About these data: all values are estimated by a machine-learned model of the named method and are neither calculated nor measured. Some random noise has been added.

Entry for a defect pair in SiGe, ordered as zinc blende (the real alloy is random) with the B interstitial next to a single Sc atom replacing Ge (remark: all defects neutral): ML-HSE06 binding energy = 4.0 eV.
Property: binding energy (separated minus paired, all defects neutral); system: an interstitial Pt atom with a single C atom replacing Si as its nearest neighbour in SiGe, ordered as zinc blende (the real alloy is random); ML-HSE06 value: about 0.3 eV.
The binding energy (energy released when two neutral defects form a neutral pair) that ML-HSE06 assigns to the nearest-neighbour configuration of the Pt interstitial and the Si-on-Ge substitution in Ge is about 0.6 eV.
ML-HSE06 puts the neutral-state binding energy for substitutional Se on the Ge site and Te on a host lattice site in adjacent positions in the germanium lattice at 1.5 eV.
In this work, the neutral-pair binding energy for Ge (Fd-3m) containing Cr on a host lattice site and Zn substituting for Ge as nearest neighbours at the ML-HSE06 level is -0.16 eV.
For the total neutral-cluster binding energy of a complex of one vacancy and three Mg and one Be on adjoining lattice sites in Ge, ML-HSE06 yields 3.4 eV.
Turning to Ta at an interstitial site bound to a vacant site bordered by one In in substitutional positions in Si (Fd-3m), the ML-HSE06 interstitial detachment energy (cost of moving the added interstitial far from the cluster, all species neutral) amounts to 2.4 eV.
We report the ML-HSE06 pair binding energy for silicon with the H interstitial sitting right next to the Zn_i defect (remark: all defects neutral) as 1.23 eV.
As for the B2S2V complex in Si, the total complex binding energy (summed formation energies of the neutral constituents minus that of the neutral cluster) with ML-HSE06 comes out at about 7.0 eV.
For the Sb2V complex in germanium with the Nb_i defect attached, we find the ML-HSE06 incremental binding energy (separate cluster and interstitial minus the combined complex, all neutral) to be 2.57 eV.
